Estimates, from a fitted model

Each compound, then its ML-estimated E_g [eV]
Ca0.12Mn0.88GeN2 is 2.61
Cu4NiSn2S7 is 1.15
SrYAgO3 is 3.52
Zn2SnSiP4 is 1.93
Tl6S0.05Se0.95I4 (P4/mnc) is 1.86
Hg0.4Cd0.6BiSe2I is 1.38
Al0.64In0.13Rh0.23C0.1N0.9 is 2.77
Sn2SbS0.24Se1.76I3 is 1.51
orthorhombic Dy3Ge2IO8 (Pnma) is 4.29
Sr2P2Te6 is 1.60
Pr2HgO4 is 2.98
S0.95Se0.05 is 2.56
Ba2AsBiSe5 is 1.20
Ba0.307Eu0.692Ti0.2525Ge0.7575O2.95 (Pm-3m) is 2.27
K3Sb0.1Dy0.9Si2O7 is 5.28
Ga0.051Al0.289La1.52In0.14O3 is 5.15
SmYO3 is 5.39
Al2InSb3 is 1.36
Li1.2Bi0.8SI2O11 is 3.49
orthorhombic Sn0.35Ge0.65S (Pnma) is 1.37
Al3Sb2N is 0.84
Zn0.3Ga0.9P0.7S0.1 is 1.79
BaVSeF is 1.28
PIO is 2.88
Te0.96Se0.04 is 0.36
KFe2BiS5 is 0.77
RbTi2PO7 is 3.52
GaN0.9999C0.0001 is 3.37
ZnC2(SN)2 is 4.17
IBr0.8Cl0.2 is 1.62
P0.92As0.08 is 0.46
EuScRb0.7Tl0.3Se3 is 1.49